Within ML-r2SCAN+rVV10, FrLiSe (space group P4/nmm) is found to have an effective mass of electrons of 0.26 m_0.

Within ML-DFT-PBEsol, Fe3CoSi2 (space group P-3m1) is found to have a formation energy of -0.5 eV atom⁻¹.

Within ML-DFT-r2SCAN, amorphous 96SiO2·4TiO2 (remark: a learned potential made the glass) is found to have a formation energy of -2.9 eV atom⁻¹.

Within ML-DFT-r2SCAN, ScLi3P2S8 (space group C2/c) (remark: without LO-TO splitting) is found to have a highest optical phonon frequency at Γ of 604 cm⁻¹.

Within ML-DFT-r2SCAN, amorphous Si77P23 (at.%, 2.467 g/cc) (remark: a learned potential made the glass) is found to have an εs of 17.

Within ML-r2SCAN+U+rVV10, a (3 1 1)-oriented surface of Rb3MnCl7 (space group P4/mbm, tetragonal) (from the bulk band edges) is found to have an ionization energy of 6.8 eV.

Within ML-r2SCAN+rVV10, Ti3C2Cl2/ML WSSe (Se side down) is found to have a work of adhesion W_adh for rigid separation of 0.3 J/m².

I4/mcm W2B (101) deposited on Pnma GdAlO3 (110) was studied in ML-r2SCAN+rVV10 with HSE06 band edges (remark: this method failed a lab check; 4f levels left out), where its n-type SBH equals 2.8 eV.

Within ML-DFT-HSE06, Ba2Ag(PO4)2 (space group C2/m, monoclinic) is found to have an electronic contribution to the dielectric constant of 3.0.

Within ML-DFT-r2SCAN, a (1 1 4)-oriented surface of Pd2CuIn (space group Pmmn, orthorhombic) is found to have a work function φ of 4.7 eV.

Within ML-r2SCAN+rVV10, RbAgCu2Se2 (space group C2/m) is found to have a predicted band gap of 1.4 eV.

Within ML-r2SCAN+rVV10, P and Mg on each other's sites in Mg16PS15 (space group Fmm2) (charge: 0) is found to have a formation energy of a pair of neighbouring anti-site defects of 3.3 eV.

Within ML-DFT-HSE06, a (1 1 0)-oriented surface of ordered Cd0.5Zn0.5Te (space group I-42d, tetragonal) (from the bulk band edges) is found to have an ionization energy of 5.7 eV.

Within ML-DFT-r2SCAN, the (11-2) surface of NiCr2Te4 (space group C2/m) is found to have a surface energy of 0.4 J/m².

Within ML-r2SCAN with HSE06 band edges, PdPb2 on a SiGe (110) substrate (remark: this method failed a lab check) is found to have an n-type SBH of 0.8 eV.

F-43m CuBr (110) with a P4/nmm ZrSiSe (001) overlayer was studied in ML-r2SCAN+rVV10 (remark: this method failed a lab check), where its work of interfacial separation equals 0.2 J/m².

KBr (110) covered by Ru (0001) was studied in ML-r2SCAN+rVV10 (remark: this method failed a lab check), where its work of separation (WoS) equals 0.6 J/m².

Within ML-r2SCANh, AsAg8Cu8Al15S32 (space group P-4, tetragonal) is found to have a formation energy of -0.9 eV atom⁻¹.

MoSi2 (101) covered by W (110) was studied in ML-r2SCAN+rVV10 (remark: this method failed a lab check), where its work of separation (WoS) equals 4.7 J/m².

Within ML-r2SCAN+rVV10 with HSE06 band edges, Pd(001) on TiO2(001) (brookite structure) is found to have an n-type SBH of 1.0 eV.

Within ML-r2SCAN+rVV10 with HSE06 band edges, LaInO3 (001) covered by V (110) is found to have an n-type SBH of 0.6 eV.

amorphous (WO3)0.77(HfO2)0.16(SiO2)0.07 was studied in ML-r2SCAN+rVV10 (remark: a learned potential made the glass), where its E equals 42 GPa.

Within ML-r2SCAN with HSE06 band edges, HfGe on a 3C-SiC (110) substrate (remark: this method failed a lab check) is found to have an n-type SBH of 0.4 eV.

Within ML-DFT-r2SCAN, Ta9Co8Ni4Rh3 (space group Cmcm) is found to have a predicted band gap of 0.0 eV.

Sc3Pt2Co2 (space group Cmmm, orthorhombic) was studied in ML-DFT-r2SCAN, where its modulus of rigidity equals 55 GPa.

Within ML-DFT-r2SCAN, Ca5Au2 (space group C2/c, monoclinic) is found to have an unscreened plasma frequency of 2.8 eV.

Within ML-r2SCAN+rVV10 with HSE06 band edges, a substitutional Al impurity at the Si site in silicon disulfide (space group Ibam, orthorhombic) (remark: further charges may be stable) is found to have a trap level Et − Ev (+/0) of 0.1 eV.

Ti2VMo2Pd19 (space group P4/mmm, tetragonal) was studied in ML-DFT-r2SCAN, where its B0 equals 199 GPa.

Within ML-DFT-r2SCAN, Ta9Ti3V3Cr (space group Immm) is found to have a modulus of rigidity of 56 GPa.

Within ML-DFT-r2SCAN, a W3Ta/HfSiO4 gate stack (remark: a learned potential made the glass; this method failed a lab check) is found to have an effective gate work function φm,eff of 4.2 eV.

A (12-32)-oriented surface of thallium selenite (space group P-3, trigonal) (from the bulk band edges) was studied in ML-r2SCAN+rVV10, where its ionization energy equals 5.3 eV.

Within ML-DFT-HSE06, FeIn2AlO6 (space group R3, rhombohedral) is found to have an electronic contribution to the dielectric constant of 4.3.